At the ML-HSE06 with spin–orbit coupling level, GaAs/In₀.₁₂₅Al₀.₇₅Ga₀.₁₂₅P₀.₈₁₂₅Sb₀.₁₈₇₅ grown on GaAs(001) (remark: this method failed a lab check) shows a valence-band edge of GaAs above that of In₀.₁₂₅Al₀.₇₅Ga₀.₁₂₅P₀.₈₁₂₅Sb₀.₁₈₇₅ of 0.41 eV.
At the ML-r2SCAN+rVV10 level, bilayer LuBr(OH)2 (remark: this method failed a lab check) shows an interfacial work of separation of 0.747 J/m².
At the ML-DFT-r2SCAN level, ZrTiAu2Si4 (space group P4mm) shows a ħω_p of 3.89 eV.
At the ML-r2SCAN+rVV10 level, ordered CdAg₂SnTeSe₁.₂S₁.₈ (space group C2/m) shows an estimated E_gap of 0.19 eV.